Machine-learning estimates, not calculations

| Compound | Symmetry | Case | Method | Migration barrier [eV] |
|---|---|---|---|---|
| GaP | F-43m | Sn atom at an interstitial site in charge state +2, zinc-blende | ML-HSE06 | 1.38 |
| SiC | P63mc | vacancy-mediated Sr diffusion, 4H, on C's site, paired with a vacancy of C, charge -2 | ML-r2SCAN | 4.13 |
| ZrO2 | P21/c | Au in interstitial configuration in the +1 charge state, monoclinic | ML-predicted HSE06 | 2.35 |